Provenance: each value below was estimated by a machine-learned model emulating the named method, and none was calculated or measured. Some random noise has been added.

The association energy for neutral defects (energy cost of separating the pair) for a nearest-neighbor Br_{O}–Zn_{i} pair in θ-Al2O3, according to ML-predicted HSE06, is -2.2 eV.
Density functional theory with ML-predicted HSE06 puts the E_bind (energy released on pairing) for neutral pair from neutral constituents for the Al–Cl complex (Alᵢ–Cl_C) in 3C-SiC (F-43m) at about -0.9 eV.
The defect-defect binding energy that ML-predicted HSE06 assigns to the scandium-on-Mo substitution adjacent to an added aluminum atom on top of the layer in ML MoSe$_2$ (remark: all defects neutral) is about 2.0 eV.
For the E_bind (neutral pair from neutral constituents, energy released on pairing) for Cd on Ga's site next to interstitial Sc in wurtzite GaN (P63mc), the ML-predicted HSE06 value is 4.1 eV.
The ML-predicted HSE06 value of the pairing energy (> 0 is attractive) for neutral pair from neutral constituents for Cuᵢ-O_As in AlAs is 0.71 eV.
Based on ML-predicted HSE06, the binding energy (positive if they attract) (between neutral defects) for Ba_Hf–Co_i in HfO2 (Pca21) is estimated at 5.3 eV.
Note that the ML-predicted HSE06 neutral-pair binding energy (positive when the pair is more stable than its separate neutral parts) for the 1NN complex of antimony on the S sublattice with the chromium adatom in ML WS$_2$ is 1.69 eV.
In this work, the E_bind (neutral defects, positive if bound) for As on P's site next to N on P's site in zinc-blende InP (F-43m) at the ML-predicted HSE06 level is 0.7 eV.
The ML-predicted HSE06 data give the binding energy (> 0 is attractive) for neutral pair from neutral constituents for Al on Si's site next to Ca on N's site in Si2N2O (Cmc21) as 2.22 eV.
The predicted binding energy Eb (> 0 is attractive) for neutral defects for the Si-Cu pair (Si_{O}–Cu_{i}) in hexagonal La2O3 (P-3m1), using ML-predicted HSE06, is 3.0 eV.
